I41/amd YPO4(100)/Pnma BaCu2S2(100) heterojunction, coincidence cell 2
functional: ML-r2SCAN+rVV10 with HSE06 band edges
valence offset (film less substrate): -3.8 eV

F-43m TmNiSb(110) on P21/m ZrS3(001)
functional: ML-r2SCAN+rVV10 with HSE06 band edges
remark: 4f levels left out
valence offset (film less substrate): 1.5 eV